{"formula": "Cu1 Ge3 Nd1 Sn6", "sg": "Immm, no. 71", "xc": "ML-r²SCAN", "resistivity times mean free path along best axis [×10⁻¹⁶ Ω m²]": 18.8}
{"formula": "Co3 Eu1 O6", "sg": "P-6m2, no. 187", "xc": "ML-r²SCAN+U", "resistivity times mean free path along best axis [×10⁻¹⁶ Ω m²]": 171}
{"formula": "Be3Nb12Ga2SiC6", "sg": "P4mm", "xc": "ML-r²SCAN", "resistivity times mean free path along best axis [×10⁻¹⁶ Ω m²]": 16.5}
{"formula": "NiCoSe2", "sg": "P-4m2", "xc": "ML-r²SCAN+rVV10", "resistivity times mean free path along best axis [×10⁻¹⁶ Ω m²]": 21.3}
{"formula": "Cu1 Fe1 Ga4 Sc2", "sg": "Amm2, no. 38", "xc": "ML-r²SCAN", "resistivity times mean free path along best axis [×10⁻¹⁶ Ω m²]": 17.8}
{"formula": "La2Ga3CuSi4Pb", "sg": "R-3m", "xc": "ML-r²SCAN", "resistivity times mean free path along best axis [×10⁻¹⁶ Ω m²]": 18.0}
{"formula": "Ga1 In1 N2 Sc4", "sg": "P-6m2, no. 187", "xc": "ML-r²SCAN", "resistivity times mean free path along best axis [×10⁻¹⁶ Ω m²]": 10.6}
{"formula": "Co6 N1 O3 P2", "sg": "C2/m, no. 12", "xc": "ML-r²SCAN+rVV10", "resistivity times mean free path along best axis [×10⁻¹⁶ Ω m²]": 22.6}
{"formula": "Au1 Pd5 Zn6", "sg": "Cmmm, no. 65", "xc": "ML-r²SCAN", "resistivity times mean free path along best axis [×10⁻¹⁶ Ω m²]": 7.7}
{"formula": "Al4 Ca6 Cu3 Mn5", "sg": "P2/m, no. 10", "xc": "ML-r²SCAN", "resistivity times mean free path along best axis [×10⁻¹⁶ Ω m²]": 22.9}
{"formula": "Al14 Hf1 Pd7 Yb3", "sg": "P-4, no. 81", "xc": "ML-r²SCAN", "resistivity times mean free path along best axis [×10⁻¹⁶ Ω m²]": 13.5}
{"formula": "Au1 Ho1 Ni1", "sg": "Pnma, no. 62", "xc": "ML-r²SCAN", "resistivity times mean free path along best axis [×10⁻¹⁶ Ω m²]": 12.9}
{"formula": "SrLaFe4Ir6", "sg": "P6/mmm", "xc": "ML-r²SCAN", "resistivity times mean free path along best axis [×10⁻¹⁶ Ω m²]": 13.8}
{"formula": "Ni1 Pt4 Sc1", "sg": "P4/mmm, no. 123", "xc": "ML-r²SCAN", "resistivity times mean free path along best axis [×10⁻¹⁶ Ω m²]": 8.9}
{"formula": "VGe4Co", "sg": "C2", "xc": "ML-r²SCAN", "resistivity times mean free path along best axis [×10⁻¹⁶ Ω m²]": 45.0}
{"formula": "Zr2TaAlGa6Ru2", "sg": "P4", "xc": "ML-r²SCAN", "resistivity times mean free path along best axis [×10⁻¹⁶ Ω m²]": 18.7}
{"formula": "Ca8 In1 Sn2", "sg": "C2/m, no. 12", "xc": "ML-r²SCAN", "resistivity times mean free path along best axis [×10⁻¹⁶ Ω m²]": 38.6}
{"formula": "TaAgAu2", "sg": "P4/mmm", "xc": "ML-r²SCAN", "resistivity times mean free path along best axis [×10⁻¹⁶ Ω m²]": 8.0}
{"formula": "Ca3 Ge5", "sg": "P-62m, no. 189", "xc": "ML-r²SCAN", "resistivity times mean free path along best axis [×10⁻¹⁶ Ω m²]": 22.8}
{"formula": "Cu1 Mg1 Zr2", "sg": "P4/mmm, no. 123", "xc": "ML-r²SCAN", "resistivity times mean free path along best axis [×10⁻¹⁶ Ω m²]": 13.2}
{"formula": "Ag3 Sb1", "sg": "Pmmn, no. 59", "xc": "ML-r²SCAN", "resistivity times mean free path along best axis [×10⁻¹⁶ Ω m²]": 24.1}
{"formula": "Y10Hf2Co8ReIr12", "sg": "Pm", "xc": "ML-r²SCAN", "resistivity times mean free path along best axis [×10⁻¹⁶ Ω m²]": 23.0}
{"formula": "As2 Cd3 Cu5 Eu1 P3", "sg": "I4/mmm, no. 139", "xc": "ML-r²SCAN", "resistivity times mean free path along best axis [×10⁻¹⁶ Ω m²]": 28.1}
{"formula": "B2 Ir5 Sc2 Zn1", "sg": "P4/mbm, no. 127", "xc": "ML-r²SCAN", "resistivity times mean free path along best axis [×10⁻¹⁶ Ω m²]": 14.3}